A fitted model's guesses for possibly hypothetical materials (not first-principles results)

ML-DFT-r2SCAN run on Ti in P6₃/mmc, dilute limit of Al doping finished: heat of solution from its element = -1.01 eV
ML-DFT-r2SCAN run on hcp W, dilute limit of Rh doping finished: heat of solution from its element = 0.37 eV